Approximate values from a learned model for real and hypothetical materials

With ML-DFT (r2SCAN), we obtain for non-crystalline Ti0.42Zr0.32Lu0.23Nb0.03O1.9 (remark: a learned potential made the glass) an εs of 23.1.

With ML-DFT (r2SCAN), we obtain for non-crystalline Si0.7Ti0.22B0.08O1.96 (remark: a learned potential made the glass) an εs of 5.26.

With ML-DFT (r2SCAN), we obtain for non-crystalline Nb0.13As0.25Te0.62 (remark: a learned potential made the glass) an εs of 25.9.

Calculations on non-crystalline Bi0.62Pb0.24Ti0.14O1.45 with ML-DFT (r2SCAN) (remark: a learned potential made the glass) yield an εs of 24.1.

With ML-DFT (r2SCAN), we obtain for non-crystalline silicon barium oxynitride (Ba/(Si+Ba) = 0.22, N/(N+O) = 0.21) (remark: a learned potential made the glass) an εs of 7.8.

With ML-DFT (r2SCAN), we obtain for amorphous In82Sn13Zr5 oxide (remark: a learned potential made the glass) an εs of 16.5.

Calculations on non-crystalline silicon barium lead oxynitride (Ba/(Si+Ba+Pb) = 0.21, Pb/(Si+Ba+Pb) = 0.06, N/(N+O) = 0.59) with ML-DFT (r2SCAN) (remark: a learned potential made the glass) yield an εs of 10.4.

Calculations on non-crystalline Zr0.48Hf0.27Nb0.25O2.125 with ML-DFT (r2SCAN) (remark: a learned potential made the glass) yield an εs of 22.4.

With ML-DFT (r2SCAN), we obtain for non-crystalline Al0.41N0.32H0.27 (2.031 g/cm3) (remark: a learned potential made the glass) an εs of 6.66.

With ML-DFT (r2SCAN), we obtain for non-crystalline strontium magnesium silicon oxynitride (Mg/(Sr+Mg+Si) = 0.16, Si/(Sr+Mg+Si) = 0.11, N/(N+O) = 0.5) (remark: a learned potential made the glass) an εs of 15.2.

Calculations on non-crystalline scandium niobium oxynitride (Nb/(Sc+Nb) = 0.08, N/(N+O) = 0.4) with ML-DFT (r2SCAN) (remark: a learned potential made the glass) yield an εs of 24.7.

With ML-DFT (r2SCAN), we obtain for non-crystalline Ta0.47W0.32Si0.21O2.555 (remark: a learned potential made the glass) an εs of 11.6.